Calculated results with some random noise added

At the approximate HSE06 level, the Al_Hf–In_Hf center in m-hafnium oxide shows a binding energy (positive if they attract) (Fermi level at the conduction band's bottom) of 0.16 eV.